Machine-learning estimates, not calculations

Task: estimate the estimated r2SCAN result for Ta migration by the interstitial mechanism in Ga2O3 (space group C2/m) (β-phase, charge +1).
Answer: migration barrier 1.1 eV